# Learned estimates of DFT results for real and hypothetical materials

Crystal, Symmetry, System, Method, Remark, Result
Zr₅Fe₂Ru₈W₂Si₃, R-3m, (01-12) slab, ML-r2SCAN+rVV10, -, surface energy 2.91 J/m²
a-As₄Ge₂₇Se₆₉, -, -, ML-DFT-r2SCAN, a learned potential made the glass, static dielectric constant 8.0
Co₂NiCuN, P4/mmm, (110) slab, ML-RPBE, -, adsorption energy of OH by RPBE -0.27 eV
Ba₄Ga₂Te₂Se₅, P4/mbm, -, ML-r2SCAN+rVV10, without LO-TO splitting, highest zone-center phonon 268 cm⁻¹
CdMnSnO₄, Imma, -, ML-DFT-HSE06, -, predicted band gap 1.18 eV
chalcopyrite MgGeSb₂, -, substitutional Li impurity at the Mg site, ML-DFT-HSE06, further charges may be stable, transition level above valence band (0/-1) 0.01 eV
Li5La3Pd3Se10, Pnma, (100) surface, ML-DFT-r2SCAN, -, ionization energy 4.77 eV
Ni₃Sn₄ deposited on AlGaN₂(0001), -, -, ML-r2SCAN with HSE06 band edges, this method failed a lab check, electron barrier 1.71 eV
Fe9Rh7, R-3m, -, "ML-r2SCAN, from the Fermi surface", -, mean plasma frequency 4.89 eV
YTl₁₈BiTe₁₂, P222₁, (201) slab, ML-r2SCAN+rVV10, -, surface energy 0.35 J/m²
CaTl2O4, I41/a, C on O's site, ML-DD-RSH-CAM, further charges may be stable, transition level above valence band (0/-1) 2.65 eV
Y₂SnS₄, C2/m, -, ML-r2SCAN+rVV10, -, hole mass 0.58 m_e
Ti₄AuC₃, P6₃/mmc, -, ML-DFT-r2SCAN, -, formation energy -0.86 eV per atom
amorphous B48Y27Si25 oxide, -, -, ML-r2SCAN+rVV10, a learned potential made the glass, formation energy -3.03 eV/atom
La₆Mg₆Si₃As₂S₁₈, P-1, -, ML-DFT-HSE06, -, predicted band gap 2.24 eV
manganese disulphide, Pa-3, at 300 K, ML-DFT-r2SCAN, -, isotopically pure lattice thermal conductivity 4.8 W/(m K)